Within ML-r²SCAN, RuNi2Hf in Pmmn is found to have a daylight transmission at 10 nm thickness of 16.8 %. Gd2Ru3Ge5 in Ibam was studied in ML-r²SCAN, where its transverse contraction ratio equals 0.276.